Crystal, Symmetry, Functional, "Absorption cross section per particle volume (C_abs/V) for a small sphere immersed in water, 700 to 1350 nm [μm²/μm³]"
PdCuLaSi₂, P4/nmm, ML-r2SCAN, 8.15